# Predictions of a model fitted to DFT for materials that may not exist (not calculations)

orthorhombic Na2PtO2(001) on a SiO2(001) (I-42d) substrate | ML-r²SCAN+rVV10 (remark: this method failed a lab check) | work of separation: 1.73 J/m^2
triclinic Li2FeInO6 [P1] | ML-r²SCAN+U | predicted energy band gap: 0.61 eV
tetragonal Sn(110) on a cubic ZnTe(110) substrate | ML-r²SCAN+rVV10 (remark: this method failed a lab check) | work of separation: 0.57 J/m^2
(10-2)-oriented monoclinic Rh2GeSb surface [P21/m] | ML-r2SCAN | work function Φ: 4.70 eV
Mn2ScCr3Se8 [R-3m], at 300 K | ML-r2SCAN | isotopically pure lattice thermal conductivity: 8.7 W m⁻¹ K⁻¹
P63mc CdS(11-20) on P6/mmm YSi2(10-10) | ML-r²SCAN+rVV10 (remark: this method failed a lab check) | work of separation: 0.70 J/m^2
orthorhombic silver thioarsenate (Ag3AsS4) [Pmn21], Cl_S defect | ML-r²SCAN with HSE06 band edges (remark: further charges may be stable) | (0/−1) defect level above the top of the valence band: 0.86 eV
(001)-oriented tetragonal HfZr4Zn3 surface [P4/mmm] | ML-r²SCAN+rVV10 | work function Φ: 4.07 eV
(10-10)-oriented hexagonal Y10In3Bi3 surface [P-62m] | ML-r²SCAN+rVV10 | work function Φ: 4.05 eV
single-layer BiOI/NiSi2(110) interface | ML-r²SCAN+rVV10 with HSE06 band edges (remark: this method failed a lab check) | barrier height ΦBn: -0.22 eV
(10-14)-oriented rhombohedral Y5BiSb4 surface [R-3m] | ML-PBEsol | surface energy per unit area: 0.64 J/m^2
P42/mnm TiO2(100) on P63mc ZnO(0001)B, fit 3 | ML-r²SCAN+rVV10 with HSE06 band edges | ΔEv (TiO2 relative to ZnO): -0.05 eV
amorphous SiO2/HfO2 with an oxide layer of Y, at 10.9×10¹⁴ cations/cm² | ML-r2SCAN (remark: a learned potential made the glass; this method failed a lab check; the HfO2 is largely crystalline) | shift in threshold voltage: -0.389 V
orthorhombic CaRuTa [Pbcm] | ML-r2SCAN | shear modulus G: 32.3 GPa
(011)-oriented orthorhombic Y2Co5Ge4 surface [Fmmm] | ML-RPBE | Ead of H using RPBE: -0.59 eV
monoclinic Zr5Zn3Cu11Au5 [C2] | ML-PBEsol | shear modulus G: 49 GPa